Machine-learning estimates, not calculations

ML-estimated r²SCAN+rVV10 gives P4/nmm HfSiS(001) on P63/mmc Mg(0001) a work of separation (WoS) of 0.59 J m⁻².

ML-estimated r²SCAN+rVV10 gives Li₂PdO₂(001) [Immm] on top of RuAl₂(111) [Fddd] a work of separation (WoS) of 2.01 J m⁻².